# ML estimates for real and hypothetical materials

We ran ML-r2SCAN+rVV10 on the (101) facet of BeCd2S3 (space group #9) and found that its ionization potential (IP) is 6.45 eV.
When the (110) facet of MgNa3O4 (space group #31) is calculated with ML-r²SCAN, the ionization potential (IP) is 3.33 eV.
When the (112) facet of InPO4 (space group #63) is calculated with ML-r²SCAN, the ionization potential (IP) is 8.07 eV.
We ran ML-r2SCAN+rVV10 on the (100) surface of B2O3 (space group C2/m) and found that its ionization potential (IP) is 8.00 eV.
When the (10-10) facet of Fe2MnK3S3 (space group #174) is calculated with ML-r2SCAN+rVV10, the ionization potential (IP) is 2.02 eV.
When the (10-11) facet of B7O3N5 (space group #187) is calculated with ML-r2SCAN+rVV10, the ionization potential (IP) is 6.52 eV.
When the (40-3) facet of Tl2SiSe2S (space group #12) is calculated with ML-r²SCAN, the ionization potential (IP) is 5.22 eV.
We ran ML-r²SCAN on the (118) facet of Zn2CaN2 (space group #141) and found that its ionization potential (IP) is 3.65 eV.